Machine-learning estimates, not calculations

- β-Ga2O3, Nb_Ga-Ga_i complex: ML-HSE06 (remark: shallow levels aren't counted) transition level above valence band (+5/+3) 2.02 eV
- diamond (C), S substituting for C and substitutional Pt on the C site side by side: estimated HSE06 (remark: shallow levels aren't counted) ε(+2/+1) above the valence band maximum 0.6 eV
- β-Si3N4, C on N's site next to Nb on Si's site: ML-estimated HSE06 (remark: shallow levels aren't counted) +1/0 level, VBM-referenced 0.72 eV
- zinc-blende InP, one Zr atom in place of a host In atom as a nearest neighbour of Nb substituting for In: estimated HSE06 (remark: shallow levels aren't counted) ε(+3/+2) − E_V 0.45 eV
- HfZrO4 [Pc], Al-on-Hf substitution immediately neighbouring Mg occupying one Zr site, an ordered alloy: ML-predicted HSE06 (remark: shallow levels aren't counted) position of the -1/-3 level above the VBM 1.68 eV
- h-BN [P63/mmc], As occupying one B site with Mg occupying one B site as its nearest neighbour: surrogate HSE06 (remark: shallow levels aren't counted) 0/-1 thermodynamic level (from VBM) 3.64 eV
- SiGe, ordered as zinc blende (the real alloy is random), Sn on Ge's site next to Zn on Si's site: ML-estimated HSE06 (remark: shallow levels aren't counted) (0/-1) level measured from the valence band maximum 0.17 eV
- monoclinic ZrO2, nearest-neighbour pair of one W atom in place of a host Zr atom and In occupying one Zr site: ML-estimated HSE06 (remark: shallow levels aren't counted) E(+1/0) − E_VBM 3.17 eV
- 3C-SiC, Te_Si substitution paired with an extra, interstitial silicon atom: ML-predicted HSE06 (remark: shallow levels aren't counted) position of the +1/0 level above the VBM 2.13 eV
- monoclinic HfO2 [P21/c], As_Hf substitution next to Mg substituting for Hf: ML-predicted HSE06 (remark: shallow levels aren't counted) transition level above valence band (-3/-5) 5.28 eV
- wurtzite GaN [P63mc], Si substituting for N paired with Mn occupying one Ga site at nearest-neighbour distance: surrogate HSE06 (remark: shallow levels aren't counted) transition level above valence band (-1/-2) 3.03 eV
- InGaZnO4 [P2/m], cadmium substituting for indium paired with a hydrogen atom at an interstitial site, an ordered alloy: estimated HSE06 (remark: shallow levels aren't counted) +1/0 charge-state transition energy above the VBM 0.17 eV
- alpha-Al2O3, Si on Al's site next to interstitial Cu: surrogate HSE06 (remark: shallow levels aren't counted) ε(+4/+3) − E_V 0.43 eV
- bixbyite In2O3, Mn substituting for In beside substitutional Mg on the In sublattice: surrogate HSE06 (remark: shallow levels aren't counted) 0/-1 charge-state transition energy above the VBM 1.93 eV
- cubic Y2O3 [Ia-3], C_Y-Mo_Y complex: estimated HSE06 (remark: shallow levels aren't counted) transition level above valence band (+2/0) 3.75 eV
- 2H-AlN, substitutional Ta on the Al site with substitutional Zr on the Al site as its nearest neighbour: surrogate HSE06 (remark: shallow levels aren't counted) transition level above valence band (+3/+2) 2.77 eV
- rutile SnO2, nearest-neighbour configuration of a single Ag atom replacing Sn and Y on the Sn sublattice: estimated HSE06 (remark: shallow levels aren't counted) transition level above valence band (0/-1) 1.08 eV
- zinc-blende GaP [F-43m], single Be interstitial adjacent to Cl at a site normally held by P: estimated HSE06 (remark: shallow levels aren't counted) transition level above valence band (+1/0) 1.58 eV
- HfSiO4 [I41/amd], N on O's site next to Na on Si's site: estimated HSE06 (remark: shallow levels aren't counted) energy of the -1/-2 transition above the valence band top 2.92 eV
- romarchite (SnO), substitutional S on the O sublattice next to a Mn atom at an interstitial site: surrogate HSE06 (remark: shallow levels aren't counted) +3/+2 level, VBM-referenced 0.13 eV
- α-quartz SiO2, Cu atom at an interstitial site beside substitutional F on the O sublattice: ML-predicted HSE06 (remark: shallow levels aren't counted) transition level above valence band (+2/0) 3.35 eV
- bulk 2H-WS2, nearest-neighbor pair of a silicon atom occupying a tungsten site and a K_W substitution: surrogate HSE06 (remark: shallow levels aren't counted) ε(+1/0) − E_V 0.03 eV
- fluorite CaF2, nearest-neighbor pair of Zn at a Ca site and N substituting for F: estimated HSE06 (remark: shallow levels aren't counted) energy of the 0/-1 transition above the valence band top 3.75 eV
- rutile GeO2, Y on the Ge sublattice adjacent to Li at an interstitial site: estimated HSE06 (remark: shallow levels aren't counted) transition level above valence band (+1/0) 0.37 eV